monoclinic Mn1 O4 Ti1 (C2/m), at a temperature of 300 K by ML-r²SCAN+U -> isotopically pure lattice thermal conductivity 19 W/(m K)
TiGeCrO6 (P-31c), at 300 K by ML-r²SCAN+U -> isotopically pure lattice thermal conductivity 8 W/(m K)